| formula | space group | theory | plasmonic quality −ε1/ε2 at 633 nm |
|---|---|---|---|
| Ca3 Cu2 Sr2 | C2/m | ML-r2SCAN | 1.49 |
| Cr2 Cu2 La1 | I4/mmm | ML-r2SCAN | 0.15 |
| Ca3 Sr4 Zn2 | C2/m | ML-r2SCAN | 1.52 |
| Cu1 In8 La6 Ni4 | P4mm | ML-r2SCAN | 0.15 |
| Au4 Ca1 Sc1 | P4/mmm | ML-r2SCAN | 0.14 |
| Co4 Fe3 Mo1 Nb24 | Cmcm | ML-r2SCAN | 0.23 |
| V2ZrPd2 | R-3 | ML-r2SCAN | 0.11 |
| Sr2Pt6Ga3 | R-3c | ML-r2SCAN | 0.14 |
| In1 Ni1 Pt1 Rh1 | F4̄3m | ML-r2SCAN | 0.19 |
| Al13 K1 | Fm3̄c | ML-r2SCAN | 1.16 |
| Zr3CuAl4 | Pmmn | ML-r2SCAN | 0.01 |
| Au1 Ca1 Ge1 Rh2 | P4/nmm | ML-r2SCAN | 0.22 |